Rough figures, taken from calculations and perturbed at random.

Approximate r2SCAN with HSE06 band edges | a CuSe2/β-Ga2O3(100) Schottky junction (remark: this method failed its lab check) | n-type Schottky barrier height | 1.47 eV
Result for beryllium sitting on gallium or indium sites where the In0.5Ga0.5P layer meets the underlying GaAs(001) (1.56·10¹⁴ at./cm²), approximate r2SCAN level, energy change on moving the impurity from the interior of GaAs to the interior of In0.5Ga0.5P: about 0.10 eV.
For Cl as an interstitial at the interface of Al0.5Ga0.5As on GaAs(001) (1.56×10¹⁴ per cm²), the approximate r2SCAN change in the band discontinuities ΔEv and ΔEc (Al0.5Ga0.5As minus GaAs) is about 0.1 eV.
Approximate r2SCAN solute segregation energy ΔE_seg referenced to a bulk-like site in Si for the Si0.5Ge0.5/Si(111) heterojunction with B on an interfacial Ge or Si site (1.95·10¹⁴ at./cm²) (remark: the alloy is an ordered stand-in): about -0.17 eV.
The approximate r2SCAN+rVV10 with HSE06 band edges data give the conduction-band offset (PtSeS minus HfSeS) for PtSeS/HfSeS bilayer as 0.2 eV.
In the approximate HSE06 description of migration of the palladium interstitial in zinc-blende BAs (F-43m, net charge 0), the barrier to long-range migration in three dimensions is about 1.5 eV.
